ML-r2SCAN predicts that tetragonal ZrTc$_4$Sn$_6$ (I$\bar{4}$m2) has an electrical resistivity at 300 K of 213 μΩ·cm. ML-r2SCAN gives monoclinic CeCuB$_9$ (C2/m) an electrical resistivity at 300 K of 31.3 μΩ·cm. ML-r2SCAN predicts that LiCaV2Ge2 (P-3m1) has an electrical resistivity at 300 K of 62 μΩ·cm. ML-r2SCAN gives MnIn2Si2 (I4/mmm) an electrical resistivity at 300 K of 30.9 μΩ·cm. ML-r2SCAN predicts that triclinic In$_3$Sn$_3$Bi (P$\bar{1}$) has an electrical resistivity at 300 K of 32.4 μΩ·cm. ML-r2SCAN predicts that RhZr (C2/m) has an electrical resistivity at 300 K of 28.8 μΩ·cm. ML-r2SCAN gives orthorhombic GeTe$_4$PtRh$_2$S$_2$ (Amm2) an electrical resistivity at 300 K of 66 μΩ·cm. ML-r2SCAN gives orthorhombic Ti$_2$Ir$_3$Rh$_3$ (Pma2) an electrical resistivity at 300 K of 16.2 μΩ·cm.